Approximate values from a learned model (not first-principles results).

amorphous silicon yttrium aluminum hafnium oxide (Y/(Si+Y+Al+Hf) = 0.32, Al/(Si+Y+Al+Hf) = 0.15, Hf/(Si+Y+Al+Hf) = 0.07) by an ML model of a learned potential -> density 3.70 g/cm³
amorphous AsS (atomic ratio As:S = 50:50) by an ML model of a learned potential -> density 3.23 g/cm³